Estimated by a model fitted to DFT

rutile TiO2 [P42/mnm], C on Ti's site next to interstitial F
functional: ML-hybrid DFT (HSE06)
binding energy of the complex (energy cost of separating the pair) for (C_Ti–F_i)^{-} from C_Ti^{0} + F_i^{-}: 0.56 eV

monoclinic HfO2 [P21/c], La on Hf's site next to Na on Hf's site
functional: ML-hybrid DFT (HSE06)
binding energy of the complex (energy cost of separating the pair) for (La_Hf–Na_Hf)^{2-} from La_Hf^{-} + Na_Hf^{-}: 0.59 eV

wurtzite GaN [P63mc], Hf on Ga's site next to Lu on Ga's site
functional: ML-estimated hybrid DFT (HSE06)
binding energy of the complex (energy cost of separating the pair) for n-type limit, E_F = E_c: 0.07 eV

α-quartz GeO2 [P3121], F on O's site next to Fe on Ge's site
functional: ML-estimated hybrid DFT (HSE06)
binding energy of the complex (energy cost of separating the pair) for (F_O–Fe_Ge)^{2-} from F_O^{-} + Fe_Ge^{-}: -0.21 eV

monoclinic ZrO2 [P21/c], Li on Zr's site next to Ti on Zr's site
functional: ML-estimated hybrid DFT (HSE06)
binding energy of the complex (energy cost of separating the pair) for (Li_Zr–Ti_Zr)^{-} from Li_Zr^{-} + Ti_Zr^{0}: 0.42 eV

beta-gallium(III) oxide, complex of a manganese interstitial and rhenium at the gallium position
functional: surrogate hybrid DFT (HSE06)
binding energy of the complex (energy cost of separating the pair) for neutral pair from neutral constituents: 0.59 eV

wurtzite beryllium oxide, complex of phosphorus at the oxygen position and germanium at the beryllium position
functional: estimated hybrid DFT (HSE06)
binding energy of the complex (energy cost of separating the pair) for neutral pair from neutral constituents: 3.58 eV

rutile SnO2 [P42/mnm], Lu on Sn's site next to Y on Sn's site
functional: ML-hybrid DFT (HSE06)
binding energy of the complex (energy cost of separating the pair) for neutral pair from neutral constituents: 0.76 eV

ZnO (zinc oxide), complex of copper at the zinc position and silver at the zinc position
functional: ML-estimated hybrid DFT (HSE06)
binding energy of the complex (energy cost of separating the pair) for n-type limit, E_F = E_c: 0.19 eV

Si (silicon), complex of a hydrogen interstitial and a cobalt interstitial
functional: ML-hybrid DFT (HSE06)
binding energy of the complex (energy cost of separating the pair) for (Co_i–H_i)^{2+} from Co_i^{+} + H_i^{+}: -0.2 eV

InP (indium phosphide), complex of scandium at the indium position and barium at the indium position
functional: ML-hybrid DFT (HSE06)
binding energy of the complex (energy cost of separating the pair) for n-type limit, E_F = E_c: 0.07 eV

CdTe (cadmium telluride), complex of tantalum at the cadmium position and germanium at the cadmium position
functional: ML-estimated hybrid DFT (HSE06)
binding energy of the complex (energy cost of separating the pair) for (Ge_Cd–Ta_Cd)^{3+} from Ge_Cd^{2+} + Ta_Cd^{+}: -0.43 eV